HfAl on amorphous SiO2 by ML-DFT-r2SCAN (remark: a learned potential made the glass) -> work of separation W_sep without relaxation 1.71 J/m2
a-ZrO2/Fe3Sb interface by ML-DFT-r2SCAN (remark: a learned potential made the glass) -> work of separation W_sep without relaxation 0.30 J/m2
crystalline Ti3TaC4 on amorphous HfO2 with 2 O/nm² between them by ML-DFT-r2SCAN (remark: a learned potential made the glass) -> work of separation W_sep without relaxation 3.18 J/m2
a-Al2O3/Al3Ir interface by ML-DFT-r2SCAN (remark: a learned potential made the glass) -> work of separation W_sep without relaxation 1.78 J/m2
a-ZrO2/largely disordered Cu3Zr interface by ML-DFT-r2SCAN (remark: a learned potential made the glass) -> work of separation W_sep without relaxation 3.35 J/m2
a-HfO2/Mo3Be interface by ML-DFT-r2SCAN (remark: a learned potential made the glass) -> work of separation W_sep without relaxation 2.82 J/m2
a-HfSiO4/largely disordered HfRu interface by ML-DFT-r2SCAN (remark: a learned potential made the glass) -> work of separation W_sep without relaxation 3.02 J/m2
a-SiO2/PtMo interface by ML-DFT-r2SCAN (remark: a learned potential made the glass) -> work of separation W_sep without relaxation 0.96 J/m2
AlRu on amorphous Al2O3 by ML-DFT-r2SCAN (remark: a learned potential made the glass) -> work of separation W_sep without relaxation 1.95 J/m2
a-HfO2/crystalline W3SnC4 interface by ML-DFT-r2SCAN (remark: a learned potential made the glass) -> work of separation W_sep without relaxation 1.09 J/m2
Sb3Be on amorphous SiO2 by ML-DFT-r2SCAN (remark: a learned potential made the glass) -> work of separation W_sep without relaxation 0.31 J/m2
a-HfO2/Ca3Nb interface by ML-DFT-r2SCAN (remark: a learned potential made the glass) -> work of separation W_sep without relaxation 2.96 J/m2